ML-r2SCAN+rVV10 with HSE06 band edges gives an orthorhombic CrB(010)/tetragonal SnO2(101) stack (remark: this method failed a lab check) an Ec − EF at the interface of -0.08 eV.
ML-r2SCAN+rVV10 with HSE06 band edges gives a bct In(101)/rhombohedral MoS2(0001) stack (remark: this method failed a lab check) an Ec − EF at the interface of 0.37 eV.